# Output of a DFT surrogate for materials that may not exist (not calculations)

crystal & space group & case & method & remark & result \\
\hline
intermetallic BaIn2Sn8 & C2/m, monoclinic & - & ML-r2SCAN & - & estimated band gap 0.00 eV \\
intermetallic FrRb2Au3 & P4/mmm, tetragonal & point defect V_Rb & ML-HSE06 & further charges may be stable & transition level above valence band (0/-1) 0.10 eV \\
ruthenium selenide (RuSe2) & Pa-3, cubic & (111)-oriented surface & ML-r2SCAN & - & surface energy 1.50 J/m2 \\
Si54H46 glass (at.%, 1.372 g/cc) & - & - & ML-r2SCAN+rVV10 & a learned potential made the glass & Young's modulus 28.4 GPa \\